A fitted model's guesses for known or invented materials (not simulated directly):

With an ML model of a dielectric-dependent hybrid + SOC, we obtain for Sr0.5Pb0.5HfO3/Sr0.5Ca0.5Zr0.75Ti0.25O3 on BiSc0.75Lu0.25O3(001) (remark: this method failed a lab check) a hole barrier from the first layer into the second of 1.11 eV.
With ML-r²SCAN, we obtain for orthorhombic ErAsO<sub>3</sub>(100) (Pca2<sub>1</sub>) a surface energy of 0.54 J/m2.